ML-r2SCAN+rVV10 predicts that tetragonal Cd$_{2}$S$_{3}$Zn (space group #119) (temperature: 300) has a Tr(κ$_{L}$)/3 of the isotopically pure material at 300 K (BTE, r2SCAN functional) of 9.2 W m⁻¹ K⁻¹.
ML-r²SCAN predicts that defect chalcopyrite Ga$_{2}$MgSe$_{4}$ has a Tr(κ$_{L}$)/3 of the isotopically pure material at 300 K (BTE, r2SCAN functional) of 6.9 W m⁻¹ K⁻¹.
ML-r²SCAN gives tetragonal CdS$_{2}$Te (space group #122) (at 300 K) a lattice thermal conductivity without isotope scattering of 1.06 W m⁻¹ K⁻¹.
ML-r²SCAN predicts that Zn2BiPN4 (space group I-4) (at 300 K) has a lattice thermal conductivity without isotope scattering of 8.6 W m⁻¹ K⁻¹.